Estimates from a network trained on simulations for real and hypothetical materials:

With ML-r2SCAN+rVV10, we obtain for LaMg5Sb4 (P-3m1) an intraband plasma frequency of 2.4 eV.
With ML-r²SCAN, we obtain for Pd2AuS9 (P4/mmm) an intraband plasma frequency of 2.6 eV.
With ML-r²SCAN, we obtain for TiVP (Pnma) an intraband plasma frequency of 2.9 eV.
Calculations on LaTi6Hf (Cmmm) with ML-r²SCAN yield an intraband plasma frequency of 2.5 eV.
Calculations on Ca7SmIn14Bi24Sb2 (C2/c) with ML-r²SCAN yield an intraband plasma frequency of 2.5 eV.
With ML-r²SCAN, we obtain for ZrZn6CuIr (I-4) an intraband plasma frequency of 3.1 eV.
Calculations on HfIr (Pm-3m) with ML-r2SCAN, from the Fermi surface yield an average Drude plasma frequency of 7.3 eV.
Calculations on V4Fe2Si3B6Ru15 (Amm2) with ML-r²SCAN yield an intraband plasma frequency of 2.4 eV.
With ML-r²SCAN, we obtain for TiAuZnGa (Pmmm) an intraband plasma frequency of 4.5 eV.
With ML-r²SCAN, we obtain for Ac4GeSb3Te4 (I4/mmm) an intraband plasma frequency of 3.9 eV.
Calculations on MoPd4Ag (Pmmm) with ML-r²SCAN yield an intraband plasma frequency of 5.3 eV.
Calculations on Ba3Sc2ZrTe9 (P-3m1) with ML-r²SCAN yield an intraband plasma frequency of 2.4 eV.
Calculations on Tm2AgIn (P4/mmm) with ML-r²SCAN yield an intraband plasma frequency of 4.1 eV.
With ML-r2SCAN+rVV10, we obtain for Sr6CuSb2 (P-62m) an intraband plasma frequency of 1.3 eV.
With ML-r²SCAN, we obtain for Cu6AuPd5 (Immm) an intraband plasma frequency of 5.9 eV.
Calculations on BaMg2Sn (I4/mmm) with ML-r²SCAN yield an intraband plasma frequency of 2.8 eV.
Calculations on Ti6C4Bi (Cmcm) with ML-r²SCAN yield an intraband plasma frequency of 2.6 eV.
Calculations on Sr2Pd4Al3Sb (P-4m2) with ML-r²SCAN yield an intraband plasma frequency of 4.3 eV.
Calculations on G-phase Zr6Co7Al16 with ML-r²SCAN yield an intraband plasma frequency of 2.1 eV.
With ML-r²SCAN, we obtain for CaRhMnP2 (I-4m2) an intraband plasma frequency of 2.4 eV.
With ML-r²SCAN, we obtain for CaTaAs2 (R-3m) an intraband plasma frequency of 3.9 eV.
Calculations on TiMn6Ga2Co5 (C2) with ML-r2SCAN, from the Fermi surface yield an average Drude plasma frequency of 2.1 eV.
With ML-r²SCAN, we obtain for Pd6Cu5Si (Cmmm) an intraband plasma frequency of 5.2 eV.
With ML-r²SCAN, we obtain for CoCu2As4 (C2/m) an intraband plasma frequency of 4.7 eV.